* In₀.₄₃₇₅Ga₀.₅₆₂₅As₀.₇₅P₀.₂₅/InAlAs (43.75% In) heterostructure, coherently strained to (001)-oriented GaAs: ML-HSE06 + SOC (remark: this method failed a lab check) VBM of the first layer relative to the second layer 0.18 eV
* Li₅YS₄ in P2/m: ML-r2SCAN ε(0) 12.5